Estimates for ideal, clean interfaces

compound  theory  work of separation [J/m²]
Fm-3m Pd(111) on Pm-3m HoRh(110)  ML-r2SCAN+rVV10  3.81
Ba2CaWO6 (110) on top of BaSnO3 (110)  ML-r2SCAN+rVV10  1.09